- scandium aluminum lanthanum oxide glass (Sc$_{0.48}$Al$_{0.4}$La$_{0.12}$O$_{1.5}$): ML-r2SCAN with HSE06's shift (remark: a learned potential made the glass; this method failed a lab check) predicted Tauc gap 5.7 eV
- Cu(111) on Sr-ended SrZrO3(010) (orthorhombic perovskite structure): ML-r2SCAN+rVV10 with HSE06 band edges Schottky barrier Φ$_n$ 2.1 eV
- (114) SrAuSnF$_7$ surface [Pmmm, orthorhombic], from the bulk band edges: ML-HSE06 hybrid DFT valence band maximum below the vacuum level 7.6 eV
- (001) Rb$_2$AuSn surface [I-4c2, tetragonal]: ML-r2SCAN meta-GGA surface energy per unit area 0.1 J/m^2
- Sb(0001) on top of TiB(210) (FeB structure): ML-r2SCAN+rVV10 (remark: this method failed a lab check) reversible work per unit area to separate the interface into two free surfaces 1.5 J/m^2
- FePdIn$_2$ [Cmcm, orthorhombic]: ML-r2SCAN meta-GGA bulk modulus K 108 GPa
- Sr$_2$HfUGe$_2$Se$_9$ [Pmmn, orthorhombic]: ML-r2SCAN+rVV10 predicted E$_g$ 0.5 eV
- CaSe [P63mc], (11-20) surface: ML-RPBE energy of nitrogen adsorption with the revised Perdew–Burke–Ernzerhof (RPBE) functional 2.0 eV
- TaFe$_6$O$_{15}$ [Amm2, orthorhombic]: ML-r2SCAN+U formation enthalpy -1.5 eV per atom
- P [Cmce], dilute Al solute: ML-r2SCAN+rVV10 heat of solution with respect to the pure elemental solute 0.4 eV
- BaThAs2 [R-3m]: ML-HSE06 hybrid DFT predicted E$_g$ 0.6 eV
- CsKRb2C2O6 [P-1], (110) surface: ML-r2SCAN meta-GGA surface energy per unit area 0.3 J/m^2
- amorphous SiO$_2$/HfO$_2$ gate stack with 10.9×10¹⁴ cations/cm² in its 50% Ta–50% Sc oxide dipole layer: ML-r2SCAN meta-GGA (remark: a learned potential made the glass; this method failed a lab check; the HfO2 is largely crystalline) change in threshold voltage -0.10 V
- SrZr$_3$O [Cmcm, orthorhombic]: ML-r2SCAN meta-GGA G-modulus 37 GPa
- K2Li2TiS4 [P42/mcm]: ML-r2SCAN meta-GGA (remark: without LO-TO splitting) highest phonon wavenumber at q = 0 (without LO–TO splitting) 496 1/cm
- ScCuSiPd$_3$RuRh [F-43m, cubic]: ML-r2SCAN meta-GGA plasma frequency 3.7 eV